Estimated by a model fitted to DFT

| Crystal | Symmetry | System | Method | Result |
|---|---|---|---|---|
| bixbyite diindium trioxide | - | complex formed by an interstitial C atom and Sc on the In site | ML-predicted HSE06 | binding energy of the complex (positive if bound) for neutral defects 0.42 eV |
| 4H-carborundum | - | complex formed by an interstitial Co atom and S on the C site | ML-predicted HSE06 | binding energy of the complex (positive if bound) for neutral defects 0.91 eV |
| elemental silicon | - | complex formed by an interstitial Cl atom and a substitutional Mn atom | surrogate HSE06 | binding energy of the complex (positive if bound) for (Mn_Si–Cl_i)^•• formed from Mn_Si^• + Cl_i^• 0.58 eV |
| sapphire (aluminum(III) oxide) | - | complex formed by Li on the Al site and Cd on the Al site | ML-predicted HSE06 | binding energy of the complex (positive if bound) for Fermi energy at the valence band edge 0.07 eV |
| monoclinic hafnium(IV) oxide | P21/c | complex formed by an interstitial Na atom and Ba on the Hf site | ML-estimated HSE06 | binding energy of the complex (positive if bound) for neutral defects 4.42 eV |
| monoclinic ZrO2 | P21/c | La on Zr's site next to P on Zr's site | surrogate HSE06 | binding energy of the complex (positive if bound) for (La_Zr–P_Zr)^• formed from La_Zr^× + P_Zr^• 0.97 eV |
| alpha-quartz germanium(IV) oxide | - | complex formed by Na on the Ge site and Na on the Ge site | estimated HSE06 | binding energy of the complex (positive if bound) for (Na_Ge–Na_Ge)′ formed from Na_Ge′ + Na_Ge^× 3.32 eV |
| beta-trisilicon tetranitride | P63/m | complex formed by an interstitial Na atom and C on the N site | ML-predicted HSE06 | binding energy of the complex (positive if bound) for (C_N–Na_i)^× formed from C_N′ + Na_i^• 0.96 eV |
| gallium mononitride | - | complex formed by an interstitial O atom and Sc on the Ga site | surrogate HSE06 | binding energy of the complex (positive if bound) for (Sc_Ga–O_i)^× formed from Sc_Ga^× + O_i^× 0.56 eV |
| zinc-blende Si0.5Ge0.5 | F-43m | complex formed by N on the Si site and B on the Si site, an ordered alloy | ML-estimated HSE06 | binding energy of the complex (positive if bound) for (B_Si–N_Si)^× formed from B_Si′ + N_Si^• 0.3 eV |
| CuAu-I ordered In0.5Ga0.5As | - | complex formed by W on the In site and Sc on the In site, an ordered alloy | ML-predicted HSE06 | binding energy of the complex (positive if bound) for (Sc_In–W_In)^•• formed from Sc_In^× + W_In^•• -0.01 eV |
| quartz (silicon(IV) oxide) | P3221 | complex formed by an interstitial N atom and Na on the Si site | ML-predicted HSE06 | binding energy of the complex (positive if bound) for Fermi energy at the conduction band edge -1.54 eV |
| aluminium nitride | - | complex formed by Hf on the Al site and As on the N site | ML-predicted HSE06 | binding energy of the complex (positive if bound) for neutral defects 0.42 eV |
| zinc-blende InP | F-43m | As on In's site next to Ga on P's site | surrogate HSE06 | binding energy of the complex (positive if bound) for (As_In–Ga_P)′ formed from As_In^× + Ga_P′ 1.37 eV |
| 2H-moly disulfide | P63/mmc | complex formed by a vacancy on the S sublattice and Ge on the Mo site | ML-HSE06 | binding energy of the complex (positive if bound) for Fermi energy at mid-gap 0.81 eV |
| diamond-cubic Ge | Fd-3m | Zn on Ge's site next to interstitial O | ML-estimated HSE06 | binding energy of the complex (positive if bound) for (Zn_Ge–O_i)′ formed from Zn_Ge′′ + O_i^× + h⁺ 0.13 eV |
| zinc monoxide | - | complex formed by an interstitial Cu atom and a vacancy on the O sublattice | estimated HSE06 | binding energy of the complex (positive if bound) for (V_O–Cu_i)^••• formed from V_O^•• + Cu_i^• -0.65 eV |
| indium gallium zinc oxide | P2/m | complex formed by a vacancy on the Ga sublattice and K on the In site, an ordered alloy | surrogate HSE06 | binding energy of the complex (positive if bound) for neutral defects 1.92 eV |
| MgO | Fm-3m | Li on Mg's site next to interstitial Cu | estimated HSE06 | binding energy of the complex (positive if bound) for (Li_Mg–Cu_i)^× formed from Li_Mg′ + Cu_i^• 0.95 eV |
| ordered Hf0.5Zr0.5O2 | Pc | complex formed by an interstitial Li atom and La on the Zr site, an ordered alloy | ML-predicted HSE06 | binding energy of the complex (positive if bound) for (La_Zr–Li_i)^•• formed from La_Zr^• + Li_i^• 0.07 eV |
| zinc-blende GaAs | F-43m | Ca on Ga's site next to interstitial Cl | ML-HSE06 | binding energy of the complex (positive if bound) for neutral defects 1.46 eV |
| β-gallium sesquioxide | - | complex formed by Si on the Ga site and Fe on the Ga site | ML-estimated HSE06 | binding energy of the complex (positive if bound) for (Fe_Ga–Si_Ga)^• formed from Fe_Ga^× + Si_Ga^• 0.02 eV |